| Crystal | Symmetry | System | Method | Remark | Result |
|---|---|---|---|---|---|
| HfGa<sub>3</sub> contact to GaP(110) | - | - | ML-DFT (r2SCAN) | - | interface energy 1.01 J/m² |
| trigonal Li<sub>2</sub>CeP<sub>2</sub>(0001)/α-BaCu<sub>2</sub>Se<sub>2</sub>(101) interface | - | - | ML-r2SCAN+rVV10 with HSE06 band edges | - | valence offset (film less substrate) -0.45 eV |
| P42/mnm RuIn3(101) on Pnma Sb2S3(100) | - | - | ML-r2SCAN+rVV10 with HSE06 band edges | - | valence offset (film less substrate) 0.98 eV |
| amorphous Al37Si31Hf17B15 oxynitride with 50% N | - | - | ML-r2SCAN with HSE06's shift | a learned potential made the glass; this method failed a lab check | predicted Tauc gap 4.22 eV |
| Ni<sub>2</sub>LaSbAs | P4/nmm | - | ML-DFT (r2SCAN) | - | shear modulus 51 GPa |
| Zn<sub>2</sub>Li<sub>4</sub>Si<sub>2</sub>TeS<sub>7</sub> | P-1 | antisite lithium on the zinc sublattice | ML-hybrid DFT (HSE06) | further charges may be stable | transition level above valence band (0/-1) 0.74 eV |
| Hf | P63/mmc | dilute Bi solute | ML-DFT (r2SCAN) | - | heat of solution from its element -0.21 eV |
| Bi2Ni2S5 | P-3 | Br on S's site | ML-r2SCAN+rVV10 with HSE06 band edges | further charges may be stable | transition level above valence band (0/-1) 1.28 eV |
| Im-3m Ta(111) on P63/mmc Hf2S(10-10) | - | - | ML-r2SCAN+rVV10 | this method failed a lab check | work of separation 3.24 J/m² |
| Sr5Li4Y2Si2O14 | C2 | - | ML-DFT (r2SCAN) | without LO-TO splitting | highest zone-center phonon frequency 949 cm-1 |
| La4PSe3 | Cmmm | - | ML-r2SCAN+rVV10 | - | plasma frequency 3.83 eV |
| LaS contact to 6H-SiC(0001) | - | - | ML-r2SCAN with HSE06 band edges | this method failed a lab check | electron barrier 0.68 eV |
| PrZn2Ag2 | P-6m2 | (10-10) surface | ML-DFT (r2SCAN) | - | adsorption energy of HCOO by r2SCAN -3.50 eV |
| Al<sub>0.75</sub>Ga<sub>0.25</sub>As<sub>0.3125</sub>P<sub>0.6875</sub>/GaP heterostructure, strained to InP (001) | - | - | ML-HSE06 + SOC | this method failed a lab check | electron barrier from the first layer into the second -0.05 eV |
| Rh<sub>16</sub>Co<sub>7</sub>In | I-4 | (100)-oriented surface | ML-DFT (r2SCAN) | - | work function 4.56 eV |
| (In,V)O<sub>x</sub>-inserted amorphous SiO<sub>2</sub>/HfO<sub>2</sub> (inserted cations: 75% In, 25% V) | - | - | ML-DFT (r2SCAN) | a learned potential made the glass; this method failed a lab check; the HfO2 is largely crystalline | threshold shift -0.130 V |
| NbSe<sub>2</sub>Cl<sub>2</sub> | P-1 | (02-1)-oriented surface | ML-r2SCAN+rVV10 | - | ionization energy 5.58 eV |
| Cu<sub>3</sub>KTe<sub>3</sub> | Cmmm | (041)-oriented surface | ML-RPBE | - | adsorption energy of H by RPBE 0.30 eV |
| Cr<sub>3</sub>Si contact to AlGaN<sub>2</sub>(000-1) | - | - | ML-r2SCAN with HSE06 band edges | this method failed a lab check | electron barrier 1.57 eV |
| amorphous As34Sb17Ge10S39 | - | - | ML-r2SCAN+D3 | a learned potential made the glass | predicted gap without tail states 1.54 eV |
| largely disordered Au3Ir on amorphous HfO2 with 7 O/nm² between them | - | - | ML-DFT (r2SCAN) | a learned potential made the glass | unrelaxed work of separation 2.61 J/m² |
| γ-Ca<sub>2</sub>GeO<sub>4</sub>(101)/monoclinic As<sub>2</sub>Te<sub>3</sub>(001) interface | - | - | ML-r2SCAN+rVV10 with HSE06 band edges | - | valence offset (film less substrate) -2.47 eV |
| Ru<sub>2</sub>Ti<sub>2</sub>Sr<sub>3</sub>O<sub>6</sub> | P6<sub>3</sub>/mmc | - | ML-DFT (r2SCAN) | - | predicted band gap 0.00 eV |
| Cr2MgGe2 | P4/mbm | (211) surface | ML-DFT (r2SCAN) | - | work function 4.24 eV |